{"formula": "Rh3Te", "sg": "I-4", "case": "(110) surface", "xc": "ML-DFT (r2SCAN)", "DFT-r2SCAN H2O adsorption energy [eV]": -0.39}
{"formula": "Ce4AlAu3F20", "sg": "C2/m", "xc": "ML-r2SCAN+rVV10", "formation energy [eV/atom]": -3.36}